Surrogate-model predictions

ML-HSE06 hybrid DFT predicts that a K_Si-Cl_Si pair in 3C-silicon carbide (F-43m) (remark: shallow levels aren't counted) has a trap level E_t − E_v (2-/1-) of 2.13 eV.

ML-estimated HSE06 hybrid DFT predicts that Be on Hf's site next to Na on Hf's site in monoclinic HfO2 (P21/c) has a complex binding energy (Be_Hf^2- + Na_Hf^3- → (Be_Hf–Na_Hf)^5-, > 0 is attractive) of -0.76 eV.